# Output of a DFT surrogate for real and hypothetical materials

[ML-r2SCAN+rVV10] Pd (001) on a NbN (001) substrate (remark: this method failed a lab check): work of separation (WoS) = 3.06 J/m²
[ML-r2SCAN+rVV10 with HSE06 band edges] 1L MoSSe (S side down)/Ni (111) (remark: this method failed a lab check): φBn = 0.66 eV
[ML-r2SCAN+rVV10] Hg2Tl7 (No. 164): G-modulus = 5.4 GPa
[ML-RPBE] Co3NiSb4(11-28) (No. 194): RPBE adsorption energy of H = -0.26 eV
[ML-DFT (r2SCAN)] Ca3In2P4(021) (No. 15), from the bulk band edges: ionization energy = 3.80 eV
[ML-r2SCAN+rVV10] Ta7Tl3GaBiP5 (No. 6): bulk modulus B = 98 GPa
[ML-r2SCAN+rVV10] silicon(II) sulfide (SiS) (No. 36), (010) surface plane: ionization energy = 5.15 eV
[ML-hybrid DFT (HSE06)] Be2Si2As3P (No. 5), Li(Be) center (remark: further charges may be stable): E(0/-1) - E_VBM = 0.04 eV
[ML-DFT (r2SCAN)] AlCoB amorphous alloy (atomic ratio Al:Co:B = 56:20:24) (remark: a learned potential made the glass): energy of formation ΔEf = -0.07 eV atom⁻¹
[ML-DFT (r2SCAN)] Sr2CaBeS4 (No. 5): high-frequency relative permittivity = 4.63
[ML-r2SCAN+rVV10] CsKSe2 (No. 26) (remark: without LO-TO splitting): highest Γ-point phonon frequency = 238 1/cm
[ML-DFT (r2SCAN)] KNa2PuI6 (No. 146): high-frequency relative permittivity = 3.37
[ML-r2SCAN+rVV10 with HSE06 band edges] Ag2SnTe2S (No. 36), S(Sn) center, at the chemical potential limit most favorable to the defect (remark: further charges may be stable): midgap formation energy = 1.39 eV
[ML-RPBE] Au2MnGe (Fm-3m), (311) surface: RPBE adsorption energy of H = 0.14 eV
[ML-r2SCAN+rVV10] RbMn2PS10 (Pc): effective hole mass = 5.4 m0
[ML-r2SCAN+U] Co3TcNiF15 (No. 148): conduction-band effective mass = 22.7 m0
[ML-r2SCAN+rVV10] Na6Mn3Be4Ge6Te2Se20(332) (No. 140): ionization energy = 5.11 eV
[ML-r2SCAN+rVV10 with HSE06 band edges] film of InGaAs2 (112) (P-4m2) [zincblende (110)] on Na2Se (111) (Fm-3m), coincidence cell 2: ΔEv (InGaAs2 relative to Na2Se) = 0.57 eV
[ML-r2SCAN+rVV10 with HSE06 band edges] CuAu (101) on a La-terminated La2SiO5 (010) substrate: φBn = 2.86 eV
[an ML model of the study of a defect (r2SCAN+rVV10, against HSE06's band edges)] Mg3Si2B14 (No. 6), H(i) center (remark: further charges may be stable): defect formation energy E_f (EF at midgap, most favorable chemical potentials) = 1.28 eV
[ML-DFT (r2SCAN)] silver indium oxide (AgInO2) (No. 166), (01-12) surface plane: ionization energy = 5.54 eV
[ML-DFT (r2SCAN)] elemental antimony (Sb) (No. 225), single rhodium impurity atom: solution energy relative to the elemental solute = -0.53 eV
[ML-r2SCAN, with HSE06's ε∞] NiIn2GeO6 (P21/c): static dielectric constant κ = 16.3
[ML-r2SCAN+rVV10] Fm-3m Pd(111) on C2/m MnPS3(001) (remark: this method failed a lab check): work of interfacial separation = 1.18 J/m²